Neither calculated nor measured, every value below is a machine-learned model's estimate of what the named method would find. Some random noise has been added.

Based on ML-estimated DFT-r2SCAN, the interfacial dopant segregation energy for the Ni2Si/SiGe(001) interface with an interstitial Fe atom (remark: an idealized interface) is estimated at -2.3 eV.
In the case of the Br_{C}-Tiᵢ associate in zincblende CSi, the binding energy (neutral pair from neutral constituents, energy cost of separating the pair) from ML-estimated DFT-HSE06 is -0.4 eV.
We report the ML-estimated DFT-HSE06 binding energy for neutral defects (energy released on pairing) for a pair made of a W interstitial and a H atom occupying an O lattice site in rutile GeO₂ as 3.3 eV.
This section concerns the Sn<sub>Ga</sub>-N<sub>P</sub> associate in GaP, whose binding energy (positive = bound) for neutral defects in ML-estimated DFT-HSE06 is 0.8 eV.
System: zirconium in an interstitial position adjacent to a cadmium atom occupying an indium lattice site in ZnGaInO4 (P2/m, chemically ordered alloy); functional: ML-estimated DFT-HSE06; Eb for neutral defects (positive = bound): 4.1 eV.
As for Se on Ge's site next to interstitial Cr in zinc-blende SiGe (F-43m, an ordered alloy), the binding energy E_b for neutral pair from neutral constituents (positive if bound) with ML-estimated DFT-HSE06 comes out at about 1.5 eV.
[ML-estimated DFT-r2SCAN] The minimum segregation energy (interface minus semiconductor interior, at the most favourable site) for S on a host lattice site at the Si(001) face beneath a layer of Zn (hcp) (remark: an idealized interface) is -2.1 eV.
ML-estimated DFT-HSE06 | silicon-site niobium adjacent to silicon-site hydrogen in zinc-blende GeSi (ordered alloy) | pair binding energy (neutral defects, positive means attraction) | 1.82 eV
Our ML-estimated DFT-HSE06 estimate of the pairing energy (neutral defects, energy cost of separating the pair) for H on O's site next to Mn on Zr's site in ZrSiO4 (I41/amd) is about 1.3 eV.
Within the ML-estimated DFT-HSE06 approximation, the pair binding energy for neutral pair from neutral constituents (positive = bound) for the Pt-Cu pair (Pt_Si–Cu_Si) in 3C-SiC (F4̄3m) takes the value 1.3 eV.
The interfacial segregation energy that ML-estimated DFT-r2SCAN assigns to interstitial W at the plane of contact between Ti3Rh5 and Si(110) (remark: an idealized interface) is -2.79 eV.
Estimated binding energy Eb (isolated defects minus complex) for neutral defects for La on Ge's site next to interstitial vanadium in zinc-blende SiGe (F-43m, an ordered alloy) (ML-estimated DFT-HSE06): 2.31 eV.
Density functional theory with ML-estimated r2SCAN+rVV10 puts the relaxed separation energy per unit area for V2C(111) coated with W(110), with B at 5.6 atoms per nm² at the boundary (remark: this method has passed no lab check, and failed one on pairs that react) at 5.21 J/m^2.
As for a zirconium dopant on a silicon site complexed with an aluminum dopant on a silicon site in zinc-blende Si0.5Ge0.5 (an ordered alloy), the complex binding energy (positive = bound) for neutral defects with ML-estimated DFT-HSE06 comes out at 0.3 eV.
Here the segregation energy (final minus initial energy as the dopant leaves the semiconductor interior for the best interface site) for Mg occupying one Si site where Re (hcp) meets Si(111) (remark: an idealized interface) is given by ML-estimated DFT-r2SCAN as about -3.2 eV.
